Predictions of a model fitted to DFT for possibly hypothetical materials (not first-principles results)

When C$_{12}$H$_{12}$Na$_2$N$_2$O$_{10}$ in P$\bar{1}$ is calculated with ML-r2SCAN+rVV10, the crystal binding energy relative to isolated atoms is 4.81 eV/atom.
When VPtSn4 in I422 is calculated with ML-r2SCAN meta-GGA, the crystal binding energy relative to isolated atoms is 4.09 eV/atom.
We ran ML-r2SCAN meta-GGA on ZrMnIn$_{17}$Sn$_9$ in R$\bar{3}$m and found that its crystal binding energy relative to isolated atoms is 2.85 eV/atom.
We ran ML-r2SCAN meta-GGA on Zr$_{32}$CoSn$_{15}$ in Im$\bar{3}$m and found that its crystal binding energy relative to isolated atoms is 5.39 eV/atom.